At the ML-r²SCAN+rVV10 level, I-42d SiO2(001) on P4/nmm WO3(001) (remark: this method failed a lab check) shows a work of separation of 1.5 J/m².
According to ML-r²SCAN+rVV10, BaSrTi2O6(110) [perovskite (100)] covered by SrRuO3(100) (remark: this method failed a lab check) has a work of separation of 2.7 J/m².
According to ML-r²SCAN+rVV10, I41/a BaWO4(001) on Pm-3m LaB6(111) (remark: this method failed a lab check) has a work of separation of 0.8 J/m².
At the ML-r²SCAN+rVV10 level, Mg(10-11) covered by TiN(100) (remark: this method failed a lab check) shows a work of separation of 1.2 J/m².
At the ML-r²SCAN+rVV10 level, P4/mbm Ta3B2(100) on Fd-3m MgCu2(100), fit 3 (remark: this method failed a lab check) shows a work of separation of 3.8 J/m².
At the ML-r²SCAN+rVV10 level, SrCaGe(001) covered by Nb(110) (remark: this method failed a lab check) shows a work of separation of 1.8 J/m².
According to ML-r²SCAN+rVV10, R-3m Ba3P2O8(0001) on I4/mcm TlInSe2(100) (remark: this method failed a lab check) has a work of separation of 0.2 J/m².
According to ML-r²SCAN+rVV10, AlN(0001)A covered by MgCu2(100) (remark: this method failed a lab check) has a work of separation of 2.9 J/m².